A fitted model's guesses for real and hypothetical materials

Q: What does ML-r2SCAN + SOC give for MgSnF6 (space group #12)?
A: The VB spin splitting is 0.00 meV.